Predictions of a model fitted to DFT for real and hypothetical materials

According to ML-r²SCAN, quasi-harmonic to first order, Al2 Cr5 Fe4 Si3 (P4/nmm) has a r²SCAN orientation-averaged coefficient of linear thermal expansion at room temperature of 9.8 ×10⁻⁶ K⁻¹.
At the ML-r²SCAN level, I11 La3 Si3 Sr3 Te1 Zr2 (P3m1) shows a compression modulus of 15.5 GPa.
According to an ML model of the study of adsorption in HSE06+D4 (starting from r²SCAN's structures), Bi1 K1 P2 S6 (100) (P2$_{1}$) has a HSE06-D4 adsorption energy of CO of -0.32 eV.
According to ML-r²SCAN, the NiSi$_{2}$/GaP(100) contact has a specific interface energy γ$_{i}$ of 0.70 J m⁻².
According to ML-r²SCAN, CaCoC (P21/c) has an ω$_{p}$ of 1.33 eV.
According to ML-r²SCAN, Be1 Ni10 Sc1 (Pmmm) has an ω$_{p}$ of 4.41 eV.
According to ML-r²SCAN+rVV10, orthorhombic Sb$_{2}$S$_{3}$(100) with a cubic TmMg(110) overlayer (remark: this method failed a lab check) has an interface separation energy of 3.00 J m⁻².
According to ML-r²SCAN, Sb2NbSe4 (C2/m) has a formation energy per atom of -0.47 eV per atom.